Sr<sub>6</sub>Se<sub>5</sub>Te(010) surface in No. 12, from the bulk band edges by ML-r2SCAN+rVV10 => VBM depth below vacuum 4.69 eV
SiP2O7 in C2, (20-1) surface, from the bulk band edges by ML-r²SCAN => VBM depth below vacuum 10.94 eV
Mg2CdHgSe4 in I-42m, (102) surface, from the bulk band edges by ML-r²SCAN => VBM depth below vacuum 6.16 eV
Li3AlS2 in P-3m1, (0001) surface, from the bulk band edges by ML-HSE => VBM depth below vacuum 3.20 eV